Rough figures, taken from calculations and perturbed at random

- sapphire (Al2O3), 1NN complex of one O atom in an interstitial position with interstitial O: approximate HSE06 binding energy (positive if they attract) (O_i(-2) + O_i(0) → O_i–O_i(-2)) 0.52 eV
- HfO2 (Pca21), Al_Hf-Ta_Hf complex: approximate HSE06 association energy for Al_Hf(0) + Ta_Hf(+1) → Al_Hf–Ta_Hf(+1) 0.29 eV
- hexagonal GaN, empty Ga lattice site paired with Mg occupying one Ga site at nearest-neighbour distance: approximate HSE06 (remark: Mg_Ga–v_Ga(-4) may not be converged; Mg_Ga–v_Ga can rearrange into a lower defect) position of the -3/-4 level above the VBM 3.33 eV